## cobalt in Pm$\bar{3}$n, no. 223, single magnesium impurity atom
ML-r²SCAN results
enthalpy of dissolution of the solute from its elemental form: 0.63 eV

## Mg in I41/amd, dilute Pd solute
ML-r²SCAN results
enthalpy of dissolution of the solute from its elemental form: -1.32 eV